Estimates for ideal, clean interfaces

At the estimated r2SCAN+rVV10 level, GST(0001) covered by CuAu(001) (remark: this method failed a lab check: work of separation) shows a separation work of 1.39 J m-2.
According to estimated r2SCAN+rVV10, CoGa3(001) covered by vanadium(110) has a separation work of 3.99 J m-2.
According to estimated r2SCAN+rVV10, iridium(001) in contact with B-terminated titanium diboride (0001) (remark: this method has passed no lab check, and failed one on pairs that react) has an ideal work of separation (W_sep) of 5.46 J m-2.
According to estimated r2SCAN+rVV10, potassium(110) covered by titanium(III) oxide (01-12) has a separation work of 0.45 J m-2.
At the estimated r2SCAN+rVV10 level, I4/mcm Mo2B(001) on Pm-3m NbRh3(110) shows a separation work of 5.25 J m-2.
According to estimated r2SCAN+rVV10, lead sulfide (100) covered by lanthanum fluoride selenide (10-12) has a separation work of 0.79 J m-2.
According to estimated r2SCAN+rVV10, Ca2PI(10-14) covered by Nb3Au(110) (remark: this method failed a lab check: work of separation) has a separation work of 1.49 J m-2.
According to estimated r2SCAN+rVV10, Fddd TiGe2(010) on P-3m1 Ag2BaS2(0001) (remark: this method failed a lab check: work of separation) has a separation work of 0.95 J m-2.
According to estimated r2SCAN+rVV10, P21212 Pd7Se4(010) on Fm-3m KI(100) (remark: this method failed a lab check: work of separation) has a separation work of 0.56 J m-2.
According to estimated r2SCAN+rVV10, Pm-3n V3Si(100) on Fd-3m Ge(111) (remark: this method failed a lab check: work of separation) has a separation work of 2.94 J m-2.
According to estimated r2SCAN+rVV10, hexagonal cadmium selenide (10-10) covered by dinickel boride (110) (remark: this method failed a lab check: work of separation) has a separation work of 2.02 J m-2.
At the estimated r2SCAN+rVV10 level, rubidium bromide (100) covered by tin dioxide (100) shows a separation work of 0.37 J m-2.
According to estimated r2SCAN+rVV10, Pt2Si3(0001) covered by silicon ditelluride (0001) has a separation work of 1.97 J m-2.
According to estimated r2SCAN+rVV10, terbium(10-10) covered by copper dialuminide (101) has a separation work of 2.83 J m-2.
According to estimated r2SCAN+rVV10, Pm-3m NdB6(111) on P42/ncm AuBr(001) (remark: this method failed a lab check: work of separation) has a separation work of 0.42 J m-2.
At the estimated r2SCAN+rVV10 level, potassium chloride (110) covered by Na3OCl(110) shows a separation work of 0.53 J m-2.
According to estimated r2SCAN+rVV10, Nb3B4(001) covered by ScPd3(110) has a separation work of 3.99 J m-2.
According to estimated r2SCAN+rVV10, discandium carbide (0001) covered by hafnium diboride (11-20) has a separation work of 3.45 J m-2.
According to estimated r2SCAN+rVV10, P4/mmm BaNb4O6(001) on F-43m BP(100) (remark: this method failed a lab check: work of separation) has a separation work of 1.7 J m-2.
According to estimated r2SCAN+rVV10, BaMg2P2(0001) covered by NbIr3(110) (remark: this method failed a lab check: work of separation) has a separation work of 3.35 J m-2.
At the estimated r2SCAN+rVV10 level, R-3m KHoS2(10-14) on Pna21 ZnGeN2(010) shows a separation work of 0.86 J m-2.
According to estimated r2SCAN+rVV10, I4/m Ti5Se4(100) on P63/mmc Ta2GaC(0001) has a separation work of 2.13 J m-2.
At the estimated r2SCAN+rVV10 level, hexagonal gallium nitride (11-20) covered by Cr3C(011) (remark: this method failed a lab check: work of separation) shows a separation work of 3.38 J m-2.
According to estimated r2SCAN+rVV10, Al3Sc(111) in contact with Ti-terminated calcium titanate (010) (remark: this method failed a lab check: a work of adhesion's change between two substrates) has an ideal work of separation (W_sep) of 1.56 J m-2.
According to estimated r2SCAN+rVV10, P4/mbm Ta3B2(111) on F-43m InP(110) (remark: this method failed a lab check: work of separation) has a separation work of 2.78 J m-2.
According to estimated r2SCAN+rVV10, Ti4O5(001) covered by lanthanum monoselenide (100) has a separation work of 1.16 J m-2.
According to estimated r2SCAN+rVV10, hexagonal gallium nitride (10-10) covered by Zr2Ni(110) (remark: this method failed a lab check: work of separation) has a separation work of 3.14 J m-2.
According to estimated r2SCAN+rVV10, neodymium monotelluride (100) covered by scandium diboride (10-11) has a separation work of 1.69 J m-2.
At the estimated r2SCAN+rVV10 level, bismuth tetratitanate (201) covered by diplatinum silicide (101) (remark: this method failed a lab check: work of separation) shows a separation work of 0.88 J m-2.
At the estimated r2SCAN+rVV10 level, TaNi2(110) covered by CoSn(0001) shows a separation work of 4.79 J m-2.
At the estimated r2SCAN+rVV10 level, Pnma SrH2(100) on Fm-3m CaF2(110) shows a separation work of 0.82 J m-2.
According to estimated r2SCAN+rVV10, P63/mmc Mg(10-10) on Pm-3m BaZrO3(110) (remark: this method failed a lab check: work of separation) has a separation work of 1.05 J m-2.